monoclinic NaSrScSi2O7 [P21/m] / ML-HSE06 / electronic permittivity 2.84
monoclinic Ra2CaPuO6 [C2/m] / ML-HSE06 / electronic permittivity 4.08
tetragonal TiIr4In2Sn4 [I-42m] / ML-HSE06 / electronic permittivity 19.2
trigonal Na15Nb2Sb3O20 [P3121] / ML-HSE06 / electronic permittivity 2.92